Machine-learning estimates, not calculations

{"formula": "hexagonal Tm(0001)/CsCl-type ErMg(111)", "xc": "ML-r2SCAN+rVV10", "work of separation [J/m²]": 2.33}
{"formula": "Ir(111) on Y-terminated aluminium diboride-structured YB2(0001)", "xc": "ML-r2SCAN+rVV10", "remark": "this method has passed no lab check, and failed one on pairs that react", "work of separation [J/m²]": 4.4}
{"formula": "Fddd Ag2SO4(111) on Fd-3m Si(110)", "xc": "ML-r2SCAN+rVV10", "work of separation [J/m²]": 1.61}
{"formula": "Be(0001) on scheelite-structured CaWO4(001)", "xc": "ML-r2SCAN+rVV10", "remark": "this method failed a lab check: a work of adhesion's change between two substrates", "work of separation [J/m²]": 0.46}
{"formula": "tetragonal TaO2(110)/rhombohedral Sb2TeSe2(0001)", "xc": "ML-r2SCAN+rVV10", "remark": "this method failed a lab check: work of separation", "work of separation [J/m²]": 0.55}
{"formula": "hexagonal Hf3Al3C5(0001)/hexagonal ZnO(0001)B", "xc": "ML-r2SCAN+rVV10", "remark": "this method failed a lab check: work of separation", "work of separation [J/m²]": 4.47}
{"formula": "trigonal BeF2(10-10)/tetragonal CuGaSe2(101)", "xc": "ML-r2SCAN+rVV10", "work of separation [J/m²]": 0.59}
{"formula": "hexagonal Nb3Se4(10-10)/cubic Laves phase PrMg2(110)", "xc": "ML-r2SCAN+rVV10", "work of separation [J/m²]": 1.82}
{"formula": "cubic La(100)/hexagonal Zr5Si3(10-10)", "xc": "ML-r2SCAN+rVV10", "work of separation [J/m²]": 2.53}
{"formula": "hexagonal LaGa2(0001)/bcc Cr(110)", "xc": "ML-r2SCAN+rVV10", "work of separation [J/m²]": 3.32}
{"formula": "P63/mmc Ti2GaN(10-10) on Fm-3m LiBr(110)", "xc": "ML-r2SCAN+rVV10", "remark": "this method failed a lab check: work of separation", "work of separation [J/m²]": 0.44}
{"formula": "rhombohedral AgScO2(01-12)/tetragonal Ba2SnO4(001)", "xc": "ML-r2SCAN+rVV10", "work of separation [J/m²]": 0.7}
{"formula": "rhombohedral RbHoS2(0001)/trigonal InSiTe3(0001)", "xc": "ML-r2SCAN+rVV10", "work of separation [J/m²]": 0.27}
{"formula": "orthorhombic BaCeO3(001)/trigonal CaMg2N2(0001)", "xc": "ML-r2SCAN+rVV10", "work of separation [J/m²]": 0.98}
{"formula": "tetragonal Ti5Se4(110)/anticotunnite Cs2S(001)", "xc": "ML-r2SCAN+rVV10", "remark": "this method failed a lab check: work of separation", "work of separation [J/m²]": 0.6}
{"formula": "P63/mmc Cd(10-10) on Fm-3m Pb(100)", "xc": "ML-r2SCAN+rVV10", "work of separation [J/m²]": 0.87}
{"formula": "stannite-type Cu2CdGeTe4(001)/monoclinic HfS3(001)", "xc": "ML-r2SCAN+rVV10", "work of separation [J/m²]": 0.27}
{"formula": "cubic Ir(110)/C15 PrPt2(100)", "xc": "ML-r2SCAN+rVV10", "work of separation [J/m²]": 4.48}
{"formula": "tetragonal CoPt(001)/body-centered cubic W(110)", "xc": "ML-r2SCAN+rVV10", "work of separation [J/m²]": 6.08}
{"formula": "I4/m Zr5Te4(100) on Pm-3m LaCd(110)", "xc": "ML-r2SCAN+rVV10", "work of separation [J/m²]": 1.12}
{"formula": "rhombohedral Al2O3(0001)/cubic SrF2(111)", "xc": "ML-r2SCAN+rVV10", "work of separation [J/m²]": 1.07}
{"formula": "tetragonal YSi2(001)/orthorhombic PtGe(001)", "xc": "ML-r2SCAN+rVV10", "work of separation [J/m²]": 2.29}
{"formula": "cubic Fe(110)/cubic La2O3(110)", "xc": "ML-r2SCAN+rVV10", "remark": "this method failed a lab check: work of separation", "work of separation [J/m²]": 0.83}
{"formula": "cubic Mo3Ge(111)/cubic Fe(110)", "xc": "ML-r2SCAN+rVV10", "work of separation [J/m²]": 4.48}